# Machine-learning estimates for possibly hypothetical materials (not first-principles results)

- monolayer MoSe2 on PtTe2: ML-r²SCAN+rVV10 with HSE06 band edges (remark: this method failed a lab check) electron barrier 0.6 eV